Task: estimate the ML-r2SCAN+rVV10 result for bilayer TiCoTeO6 (remark: this method failed a lab check).
Answer: separation work 0.449 J/m2

Task: estimate the ML-r2SCAN+rVV10 result for 2L-Ca2CuO2I2 (remark: this method failed a lab check).
Answer: separation work 0.254 J/m2

Task: estimate the ML-r2SCAN+rVV10 result for 2L-PdCl2 (remark: this method failed a lab check).
Answer: separation work 0.258 J/m2

Task: estimate the ML-r2SCAN+rVV10 result for 2L-GeAs2 (remark: this method failed a lab check).
Answer: separation work 0.319 J/m2

Task: estimate the ML-r2SCAN+rVV10 result for bilayer BiBr3 (remark: this method failed a lab check).
Answer: separation work 0.179 J/m2

Q: What does ML-r2SCAN+rVV10 give for 2L-HfTiSe4 (remark: this method failed a lab check)?
A: The separation work is 0.306 J/m2.

Task: estimate the ML-r2SCAN+rVV10 result for bilayer MoNiTeO6 (remark: this method failed a lab check).
Answer: separation work 0.522 J/m2

Q: What does ML-r2SCAN+rVV10 give for 2L-BiAsO4 (remark: this method failed a lab check)?
A: The separation work is 0.437 J/m2.

Task: estimate the ML-r2SCAN+rVV10 result for 2L-ThTeSe4 (remark: this method failed a lab check).
Answer: separation work 0.273 J/m2

Task: estimate the ML-r2SCAN+rVV10 result for 2L-ZnPSe3 (remark: this method failed a lab check).
Answer: separation work 0.260 J/m2

Q: What does ML-r2SCAN+rVV10 give for 2L-Sb2P3 (remark: this method failed a lab check)?
A: The separation work is 0.343 J/m2.

Task: estimate the ML-r2SCAN+rVV10 result for 2L-HfSiTe4 (remark: this method failed a lab check).
Answer: separation work 0.336 J/m2